Learned estimates of DFT results for known or invented materials (not first-principles results).

With ML-r²SCAN, we obtain for La₄Cu₃Au (space group No. 25) an average sound velocity of 1.34 km/s.
Calculations on TlBrCl₄ (space group No. 15) with ML-r2SCAN+rVV10 yield an electron m* (∥ c) of 0.69 mₑ.